Learned estimates of DFT results for real and hypothetical materials (not calculations):

compound, space group, method, remark, maximum zone-center phonon frequency (no LO-TO splitting) [cm-1]
trigonal CsNbO8P2, #147, ML-DFT (r2SCAN), without LO-TO splitting, 1248
rhombohedral AgCoS2, #166, ML-DFT (r2SCAN), without LO-TO splitting, 417
trigonal Co2Ni3Se2Te3W2, #156, ML-r2SCAN+rVV10, without LO-TO splitting, 326
monoclinic AgMn3O8, #12, ML-r2SCAN+U, without LO-TO splitting, 845
tetragonal B2BiLuMo3O18Sb2, #81, ML-DFT (r2SCAN), without LO-TO splitting, 1110
monoclinic AlInS2Se, #9, ML-r2SCAN+rVV10, without LO-TO splitting, 483
SrMgSb4O12, Cc, ML-hybrid DFT (HSE06), without LO-TO splitting, 839
orthorhombic Bi2Cl6Nb, #31, ML-r2SCAN+U, without LO-TO splitting, 321
Sc2(TeO3)3, P63/m, ML-DFT (r2SCAN), without LO-TO splitting, 871
BiGa3(BO3)4, R32, ML-DFT (r2SCAN), without LO-TO splitting, 1323
monoclinic Mg2O8Sn3, #12, ML-r2SCANh, without LO-TO splitting, 677
CoNbO4, P-421m, ML-r2SCAN+U, without LO-TO splitting, 850
orthorhombic Ca4Ga3O9Rb, #40, ML-DFT (r2SCAN), without LO-TO splitting, 743
cubic Au4Pt13Y6, #229, ML-DFT (r2SCAN), without LO-TO splitting, 206
monoclinic FeMoNbPtSn2, #15, ML-DFT (r2SCAN), without LO-TO splitting, 263
triclinic Ga8MnZr2, #1, ML-DFT (r2SCAN), without LO-TO splitting, 265
triclinic C26H26BrN3O3, #1, ML-DFT (r2SCAN), without LO-TO splitting, 3195
rhombohedral Ba2NdSbSe6, #148, ML-DFT (r2SCAN), without LO-TO splitting, 231
cubic Mg2Zr, #227, ML-DFT (r2SCAN), without LO-TO splitting, 345
orthorhombic AlInO4Zn, #74, ML-r2SCAN+U, without LO-TO splitting, 690
monoclinic Cu3MnO16P4, #6, ML-r2SCAN+U, without LO-TO splitting, 1162
tetragonal Ba24O44Si9Ti, #119, ML-DFT (r2SCAN), without LO-TO splitting, 950
triclinic ClGdMoO4, #1, ML-hybrid DFT (HSE06), without LO-TO splitting, 993
Ca5V3O12Cl, P63/m, ML-DFT (r2SCAN), without LO-TO splitting, 929